# Machine-learning estimates (not simulated directly)

Within ML-DFT-PBEsol, the (100) face of ruthenium boride Ru6B5 (Amm2) is found to have a work function of 4.83 eV.
the yttrium indium iodide YInI6 (C2) was studied in ML-r²SCAN+rVV10, where its hole mass equals 1.28 m_e.
A dilute Se impurity in Ir (Im-3m) was studied in ML-DFT (r2SCAN), where its heat of solution from its element equals 2.77 eV.
Mg3Ga9Te2Pd3 (P-1) was studied in ML-DFT-PBEsol, where its formation energy equals -0.33 eV/atom.
The (0001) face of chromium hafnium tin oxide CrHfSnO6 (P-31c) was studied in ML-r²SCAN+U, where its ionization potential equals 7.29 eV.
Within ML-DFT (r2SCAN), Zn2PdO4 (Imma) is found to have an electron effective mass of 0.62 m_e.
Within ML-r²SCAN+U, Mg2Fe2O5 (Ima2) is found to have a predicted band gap of 2.20 eV.
RbGeI3(110) on top of TiNiSn(100) was studied in ML-r²SCAN+rVV10 with HSE06 band edges, where its valence offset (film less substrate) equals 0.57 eV.
La3Ti2FeNi4Ru3 (C222) was studied in ML-DFT (r2SCAN), where its predicted band gap equals 0.00 eV.
Within ML-RPBE, the (20-1) face of titanium hafnium selenide TiHf2Se4 (C2/m) is found to have an adsorption energy of H by RPBE of 0.19 eV.
Within ML-DD-r²SCANH, MgCl2 (R-3m) is found to have a predicted band gap of 9.12 eV.
the Ca0.5Pb0.5HfO3/KTa0.25Nb0.75O3 heterojunction, strained to LSAT (001) was studied in an ML model of a dielectric-dependent hybrid with spin–orbit coupling (remark: this method failed a lab check), where its electron barrier from the first layer into the second equals -2.37 eV.
Within ML-r²SCAN with HSE06 band edges, Te on Cl's site in Cu3As4S3Cl3 (Pnma) (remark: further charges may be stable) is found to have a transition level above valence band (+1/0) of 0.26 eV.
Within ML-r²SCAN+rVV10 with HSE06 band edges, the NiTe2/1L-BiOBr contact (remark: this method failed a lab check) is found to have an electron barrier of -0.15 eV.
Within ML-DFT (r2SCAN), the ZnTe(110)/TiSi interface is found to have an interface energy of 1.01 J/m².
Within ML-r²SCAN+rVV10, a neutral Zn vacancy in AlZn3InSe6 (Pm) (Zn-rich) is found to have a formation energy of 3.07 eV.
Within ML-r²SCAN+rVV10 with HSE06 band edges, cubic CdSe(110) on top of Ta2O5(100) is found to have a valence offset (film less substrate) of 2.59 eV.
the calcium zinc phosphide CaZnP14 (Pnma) was studied in ML-DFT (r2SCAN), where its hole mass equals 1.63 m_e.
CaTaSi2PRh3 (Pmc2_1) was studied in ML-DFT (r2SCAN), where its shear modulus equals 80 GPa.
Within ML-DFT (r2SCAN), arsenic in hexagonal close-packed cobalt at 550 K is found to have a free energy of segregation to grain boundaries of -0.51 eV.
amorphous In0.78Si0.14Zn0.08Ox was studied in ML-r²SCAN+rVV10 (remark: a learned potential made the glass), where its Young's modulus equals 101 GPa.
Ti2GaC(0001) grown on tetragonal BaTiO3(100) was studied in ML-r²SCAN+rVV10 (remark: this method failed a lab check), where its work of separation equals 3.38 J/m².
Within ML-r²SCAN+rVV10, the potassium rubidium cadmium arsenide K2Rb2CdAs2 (R-3m) is found to have an electron effective mass of 0.259 m_e.
Al0.9375Ga0.0625As0.6875P0.3125/AlAs on InP(110) was studied in ML-HSE06 with spin–orbit coupling (remark: this method failed a lab check), where its electron barrier from the first layer into the second equals 0.18 eV.
The (01-11) face of lithium titanium tantalum nitride LiTiTa2N4 (P-3m1) was studied in ML-DFT (r2SCAN), where its surface energy equals 1.72 J/m2.
amorphous silicon zirconium oxynitride (Si0.8Zr0.2O0.633N0.911) was studied in ML-DFT (r2SCAN) (remark: a learned potential made the glass), where its static dielectric constant equals 9.9.
Within ML-r²SCAN with HSE06 band edges, Sn on In's site in In2S3 (I41/amd) (remark: further charges may be stable) is found to have a transition level above valence band (+1/0) of 1.78 eV.
Within ML-r²SCAN with hybrid band edges, the a-Ho2O3/SiGe heterojunction (remark: a learned potential made the glass; this method failed a lab check; 4f levels left out) is found to have an electron barrier of 1.87 eV.
Within ML-DFT (r2SCAN), a neutral aluminum vacancy defect (Vac(Al)) in zirconium aluminum carbide Zr2AlC (R-3m) (Al-rich) is found to have a formation energy of 2.22 eV.
Within an ML model of a dielectric-dependent hybrid with spin–orbit coupling, the β-(Al0.75In0.25)2O3/β-AlIn0.5Ga0.5O3 heterojunction, strained to β-AlIn0.5Ga0.5O3 (010) (remark: this method failed a lab check) is found to have an electron barrier from the first layer into the second of -0.75 eV.
Within ML-r²SCAN+rVV10 with HSE06 band edges, SnTe(100) on top of Si(110) is found to have a valence offset (film less substrate) of 0.65 eV.
Within ML-DFT (r2SCAN), ruthenium containing dissolved selenium at 500 kelvin is found to have a free energy of segregation to grain boundaries of -1.25 eV.